Learned estimates of DFT results (not first-principles results).

We ran ML-r2SCAN with HSE06 band edges on a substitutional Al impurity at the Zn site (Al$_{Zn}$) in BaF$_{7}$GaZn (P2$_{1}$/c, monoclinic) (remark: further charges may be stable) and found that its transition level above valence band (+1/0) is 6.31 eV.
When Dy2GeSb (P21/c) is calculated with ML-HSE06, the energy of formation is -1.11 eV/atom.
When the neutral O vacancy (V$_{O}$) in FeO$_{6}$Sc$_{3}$ (R$\bar{3}$, rhombohedral) (O-rich) is calculated with ML-r2SCAN, the defect formation energy is 5.14 eV.
When non-crystalline Se-Ge (26 at.% Ge, balance Se) is calculated with ML-HSE06 (remark: a learned potential made the glass), the predicted gap without tail states is 2.39 eV.
When Bi$_{2}$Co$_{9}$Ga$_{6}$Mn$_{6}$Pr$_{3}$Pt (P$\bar{6}$2m, hexagonal) is calculated with ML-r2SCAN, the plasma frequency is 2.42 eV.
We ran ML-r2SCAN+rVV10 with HSE06 band edges on 1L-ZrS$_{2}$ in contact with Cu (111) (remark: this method failed a lab check) and found that its electron barrier is 0.33 eV.
We ran ML-r2SCAN+rVV10 on ZrO$_{2}$ (100) [P4$_{2}$/nmc] on a SiGe (110) [F$\bar{4}$3m] substrate, coincidence cell 2 (remark: this method failed a lab check) and found that its work of separation is 1.58 J/m².
When Al$_{7}$Ca (Fm$\bar{3}$m, cubic) is calculated with ML-r2SCAN, the shear modulus is 41.3 GPa.
We ran ML-HSE06 on Cs$_{4}$O$_{9}$Re$_{2}$ (P4/n, tetragonal) and found that its predicted band gap is 4.33 eV.
When La$_{4}$N$_{2}$STe$_{2}$ (P$\bar{1}$, triclinic) is calculated with ML-r2SCAN+rVV10, the mean electron mass is 0.96 m_e.
We ran ML-RPBE on the (10-11) surface of MgSi3 (R-3m) and found that its adsorption energy of H by RPBE is -0.33 eV.
We ran ML-r2SCAN+rVV10 with HSE06 band edges on Sn-terminated SrSnO$_{3}$ (010) (orthorhombic perovskite structure) with a La (111) overlayer and found that its electron barrier is -0.13 eV.
When an isolated Ga impurity in Zr (P6$_{3}$/mmc, hexagonal) is calculated with ML-r2SCAN, the heat of solution from its element is -0.88 eV.
We ran ML-r2SCAN on the (0001) surface of Ge3B7Cs3N7 (P-3) and found that its surface energy is 0.05 J/m2.
When migration of the Te interstitial in CdMgTe$_{2}$ (Pmc2$_{1}$, orthorhombic) (path: the easiest) is calculated with ML-r2SCAN+rVV10 on a learned potential's paths, the migration barrier is 0.25 eV.
When the (010) surface of Lu2Ti4In3N3 (Cmcm) is calculated with ML-r2SCAN, the surface energy is 1.25 J/m2.
We ran ML-r2SCAN with hybrid band edges on an a-Hf$_{0.6}$Si$_{0.4}$O$_{2}$ gate dielectric on GaN (remark: a learned potential made the glass; this method failed a lab check) and found that its electron barrier is 2.73 eV.
When the (105) surface of ThRh2W2 (I4/mmm) is calculated with ML-r2SCAN, the work function is 3.77 eV.
We ran ML-r2SCAN on amorphous Hf33Al29Sr23La15 oxide (remark: a learned potential made the glass) and found that its static dielectric constant is 15.1.
We ran ML-r2SCAN+U on HfO$_{6}$ScTa (P4$_{2}$nm, tetragonal) and found that its hole mass is 2.07 m_e.
We ran ML-r2SCAN+rVV10 on non-crystalline S-In-Li-Te (17 at.% In, 16 at.% Li and 16 at.% Te, balance S) (remark: a learned potential made the glass) and found that its Young's modulus is 31.0 GPa.
When Ca$_{3}$Y$_{5}$ (P4/mmm, tetragonal) is calculated with ML-r2SCAN+D4, the bulk modulus is 28.8 GPa.
When the Ba$_{2}$P$_{2}$Zn (130) surface (Cmc2$_{1}$, orthorhombic) is calculated with ML-r2SCAN, the ionization energy is 2.88 eV.
When a dilute V solute in Hf (P63/mmc) is calculated with ML-r2SCAN, the heat of solution from its element is 0.61 eV.
We ran ML-HSE06 on non-crystalline As-Se-Si-Te-Sb (27 at.% Se, 13 at.% Si, 10 at.% Te and 7 at.% Sb, balance As) (remark: a learned potential made the glass) and found that its predicted gap without tail states is 1.86 eV.
When W3Bi on amorphous ZrO2 is calculated with ML-r2SCAN (remark: a learned potential made the glass; this method failed a lab check), the effective work function is 4.28 eV.
When Dy2RhNi (Fm-3m) is calculated with ML-r2SCAN, the phonon-limited resistivity at 300 K is 10.2 μΩ cm.
We ran ML-r2SCAN on BaN$_{6}$Re$_{2}$W (Amm2, orthorhombic) and found that its phonon-limited resistivity at 300 K is 133 μΩ cm.
When 1L-PdSe$_{2}$ in contact with HfN (100) is calculated with ML-r2SCAN+rVV10 with HSE06 band edges (remark: this method failed a lab check), the electron barrier is 1.00 eV.
We ran ML-r2SCAN on La12Fe6Si (Im-3) and found that its plasma frequency is 1.81 eV.
When the BaTiO₃/PbTi₀.₇₅Zr₀.₂₅O₃ interface (substrate: BiAl₀.₇₅Sc₀.₂₅O₃(001)) is calculated with an ML model of a dielectric-dependent hybrid + spin-orbit coupling (remark: this method failed a lab check), the hole barrier from the first layer into the second is -0.93 eV.
When YVO$_{4}$ (100) (zircon structure) with a TiAl (101) overlayer is calculated with ML-r2SCAN+rVV10 with HSE06 band edges, the electron barrier is 0.28 eV.